# Estimates from a network trained on simulations for materials that may not exist (not first-principles results)

We ran ML-r2SCAN+rVV10 on C<sub>6</sub>H<sub>11</sub>N<sub>7</sub>Se<sub>4</sub> (No. 2) and found that its splitting between the lowest and second-lowest conduction bands is 0.08 eV.